Formula & Space group & Theory & Remark & Highest zone-center phonon frequency [cm⁻¹] \\
\hline
ordered GeSe$_{0.75}$S$_{0.25}$ & No. 2 & ML-r²SCAN+rVV10 & without LO-TO splitting & 291 \\
Nb$_4$Te$_8$V & No. 194 & ML-r²SCAN & without LO-TO splitting & 255 \\
B$_6$C$_6$Mg$_2$Sr & No. 100 & ML-r²SCANh & without LO-TO splitting & 1326 \\
Cu$_2$F$_6$Rh & No. 58 & ML-r²SCAN & without LO-TO splitting & 520 \\
Si(TeO3)2 & P21/c & ML-r²SCAN & without LO-TO splitting & 869 \\
Ag$_3$CsIr$_2$O$_6$ & No. 12 & ML-PBEsol+U & without LO-TO splitting & 629 \\
AgAl$_3$MgS$_6$ & No. 63 & ML-r²SCAN+rVV10 & without LO-TO splitting & 519 \\
BeCsCuS$_2$ & No. 67 & ML-r²SCAN & without LO-TO splitting & 607 \\
Ni$_2$O$_5$Se & No. 39 & ML-r²SCAN+rVV10 & without LO-TO splitting & 916 \\
NaBaAlO3 & C2/c & ML-r²SCAN & without LO-TO splitting & 812 \\
AsS$_2$SbSr$_5$ & No. 160 & ML-r²SCANh & without LO-TO splitting & 250 \\
Br$_4$K$_2$Pd & No. 123 & ML-r²SCAN+rVV10 & without LO-TO splitting & 243 \\